Machine-learning estimates, not calculations

{"compound": "cubic YB12(100)/cubic ThGe(100) junction", "method": "surrogate r2SCAN+rVV10", "interface separation energy [J m⁻²]": 2.5}
{"compound": "P63/m Nb3Se4(10-10) on Im-3m W(110)", "method": "surrogate r2SCAN+rVV10", "interface separation energy [J m⁻²]": 2.2}